Estimated by a model fitted to DFT

LaAlO3(01-12) [R-3c] with an Ir3Si(001) [I4/mcm] overlayer by ML-estimated r2SCAN+rVV10 (remark: this method failed a lab check: work of separation) → W_sep 1.77 J m-2
Fm-3m Ag(100) on Fm-3m CdF2(110) by ML-estimated r2SCAN+rVV10 (remark: this method failed a lab check: work of separation) → W_sep 0.89 J m-2
KHoS2(10-14) [R-3m] with a Ge(110) [Fd-3m] overlayer by ML-estimated r2SCAN+rVV10 → W_sep 0.57 J m-2
Ta-ended TaN(0001) (ε-TaN type) covered by Be(0001) by ML-estimated r2SCAN+rVV10 (remark: this method has passed no lab check, and failed one on pairs that react) → W_sep 4.76 J m-2